Estimates for ideal, clean interfaces

Q: What does ML-estimated r²SCAN+rVV10 give for F-43m ZnS(100) on Pm-3m SrTiO3(100)?
A: The work of separation is 1.23 J/m2.